{"formula": "rhombohedral RbLaO2 (10-14) on tetragonal K2PdCl4 (001)", "xc": "ML-r²SCAN+rVV10 with HSE06 band edges", "valence offset (film less substrate) [eV]": 1.29}
{"formula": "amorphous Fe92Na5B3 oxide", "xc": "ML-r²SCAN+rVV10", "remark": "a learned potential made the glass", "Young's modulus [GPa]": 97}
{"formula": "Hf7MgSe3N8", "sg": "#64", "case": "temperature: 300", "xc": "ML-DFT (r2SCAN)", "mean lattice thermal conductivity with one isotope of each element at 300 K by the Boltzmann equation in r2SCAN [W/(m K)]": 10.0}
{"formula": "BaSrAlRh3", "sg": "#160", "xc": "ML-DFT (r2SCAN)", "plasma frequency [eV]": 3.42}
{"formula": "amorphous Si68K18Fe14 oxide", "xc": "ML-r²SCAN+rVV10", "remark": "a learned potential made the glass", "density [g/cm³]": 2.46}
{"formula": "Rh (001)/CdF2 (111) (fluorite type)", "xc": "ML-r²SCAN+rVV10 with HSE06 band edges", "electron barrier [eV]": 0.76}
{"formula": "Tl2HgF4", "sg": "#139", "xc": "ML-DFT (r2SCAN)", "mean electron effective mass [electron masses]": 0.68}
{"formula": "ScFeTiO5", "sg": "#62", "xc": "ML-r²SCAN+rVV10", "formation energy [eV per atom]": -2.96}
{"formula": "C7H6BrN5", "sg": "P63/m", "xc": "ML-r²SCAN+rVV10", "bulk modulus [GPa]": 13.1}
{"formula": "Ba3SrBr8", "sg": "I4/mmm", "xc": "ML-r²SCAN+rVV10", "hole mass [m_e]": 1.61}
{"formula": "cubic Ge (110) with a cubic CaF2 (110) overlayer", "xc": "ML-r²SCAN+rVV10", "remark": "this method failed a lab check", "work of separation [J/m²]": 0.51}
{"formula": "Tl2BiInSe4", "sg": "#166", "xc": "ML-DFT (r2SCAN)", "mean electron effective mass [electron masses]": 0.204}
{"formula": "K0.5Na0.5Ta0.5Nb0.5O3/K0.5Na0.5NbO3 on BiScO3(001)", "xc": "an ML model of a dielectric-dependent hybrid + spin-orbit coupling", "remark": "this method failed a lab check", "electron barrier from the first layer into the second [eV]": -0.33}
{"formula": "cubic VH2 (111) with a bcc Li (110) overlayer", "xc": "ML-r²SCAN+rVV10", "remark": "this method failed a lab check", "work of separation [J/m²]": 1.57}
{"formula": "Sr8HfZr7O24", "sg": "#2", "xc": "ML-DFT (r2SCAN)", "bulk modulus [GPa]": 163}
{"formula": "MgPd3Al2", "sg": "#123", "xc": "ML-DFT (r2SCAN)", "formation energy [eV per atom]": -0.84}